# ML estimates for possibly hypothetical materials

At the ML-DFT (r2SCAN) level, YZn2 in Imma shows a highest phonon frequency ω_max of 211 cm⁻¹.
At the ML-DFT (r2SCAN) level, YSiO₂N in C2/c, no. 15 shows a highest phonon frequency ω_max of 1119 cm⁻¹.
At the ML-r²SCAN+rVV10 level, RhSbS4 in P-1 shows a highest phonon frequency ω_max of 390 cm⁻¹.
At the ML-DFT (r2SCAN) level, TmNa₂F₅ in Pnma, no. 62 shows a highest phonon frequency ω_max of 506 cm⁻¹.
According to ML-DFT (r2SCAN), Al₄CuLa in P2/m, no. 10 has a highest phonon frequency ω_max of 368 cm⁻¹.
According to ML-DFT (r2SCAN), NbPt2B2C in I4/mmm has a highest phonon frequency ω_max of 1092 cm⁻¹.
According to ML-r²SCAN+U, Li2FeGeO4 in Pna21 has a highest phonon frequency ω_max of 808 cm⁻¹.
At the ML-DFT (r2SCAN) level, In₂CuS₄ in I4̄, no. 82 shows a highest phonon frequency ω_max of 331 cm⁻¹.
At the ML-r²SCAN+rVV10 level, ordered Rb₁.₅K₀.₅Se in P4̄m2, no. 115 shows a highest phonon frequency ω_max of 146 cm⁻¹.
At the ML-DFT (r2SCAN) level, Rh₂BaSi₂ in F222, no. 22 shows a highest phonon frequency ω_max of 422 cm⁻¹.
According to ML-r²SCAN+U, Rb₂Mn₃H₄P₄Se₁₂ in P2₁, no. 4 has a highest phonon frequency ω_max of 1895 cm⁻¹.
According to ML-DFT (r2SCAN), AuTlNb₂SeS₃ in P1̄, no. 2 has a highest phonon frequency ω_max of 408 cm⁻¹.
At the ML-DFT (r2SCAN) level, SnScNa₂ in Pmmn, no. 59 shows a highest phonon frequency ω_max of 223 cm⁻¹.
At the ML-r²SCAN+U level, Mo₂O₃ in P3̄1c, no. 163 shows a highest phonon frequency ω_max of 669 cm⁻¹.
At the ML-DFT (r2SCAN) level, Bi2OSe2 in Cmc21 shows a highest phonon frequency ω_max of 475 cm⁻¹.
At the ML-r²SCAN+rVV10 level, AgGaPu₂Li₆Se₈ in P2₁/c, no. 14 shows a highest phonon frequency ω_max of 369 cm⁻¹.